# Predictions of a model fitted to DFT for materials that may not exist

Crystal	Symmetry	System	Functional	Predicted forbidden gap width at the crystal surface [eV]
YPO4	I41/amd	(312) surface	ML-r2SCAN	5.38
Be3 S1 Se2	#36	(010) surface plane	ML-r²SCAN+rVV10	3.28
F3 In2 La1 O12 U3	#12	(001) surface plane	ML-r2SCAN	2.10
B2 Be1 Ge1 N4	#121	(211) surface plane	ML-r2SCAN	1.65
Ga4 O7 Sn1	#31	(100) surface plane	ML-r2SCAN	2.90
S1 Se2 Y2	#164	(0001) surface plane	ML-r2SCAN	1.69
S1 Zn2	#224	(100) surface plane	ML-r2SCAN	1.03
Ga3 Mo1 O8 Ra1	#4	(100) surface plane	ML-r2SCAN	1.52